Source of all values: a machine-learned model estimating the named method's output, not calculations or measurements. Some random noise has been added.

Modelling Mg on a host lattice site at the Ge(001) face beneath a layer of ScB2 (remark: an idealized interface) with surrogate r2SCAN, one finds that the segregation energy (dopant energy at the best interface site minus that inside the semiconductor) is -1.47 eV.
Applied to the V(110)/bixbyite-type Y2O3(110) interface with Si at 0.75 monolayer coverage (remark: this method failed a lab check: a work of adhesion's change between two substrates), surrogate r2SCAN+rVV10 gives the relaxed separation work as 1.6 J/m².
The surrogate r2SCAN data give the interfacial dopant segregation energy for a single Ga atom replacing Si at the interface of Si(110) with an overlayer of HfGe2 (remark: an idealized interface) as -1.2 eV.
The value we adopt for the surrogate r2SCAN interfacial work of separation (both surfaces relaxed, impurity retained by the one that binds it more strongly) of Zr(0001) deposited over Zr at 1/4 monolayer coverage on TiSi(110) (FeB structure) (remark: not checked against measurements) is 3.22 J/m2.
The entry for the Na_i defect and Ni occupying one W site side by side in bulk 2H-WS2 (remark: all defects neutral) records the surrogate HSE06 defect-pair binding energy as 1.49 eV.
For reference, the surrogate r2SCAN+rVV10 relaxed separation work (lower of the values for leaving the impurity on the film or on the substrate) for Pd(111) on TiN(001) (rock salt structure) with 7.8 S atoms per square nanometre trapped beneath the film (remark: this method has passed no lab check, and failed one on pairs that react) is 1.24 J/m².
The surrogate HSE06 number for the binding energy (neutral pair relative to its separate neutral parts, positive if bound) of one W atom in an interstitial position captured by a vacant Ca site in CaF2 (Fm-3m) is about 12.3 eV.
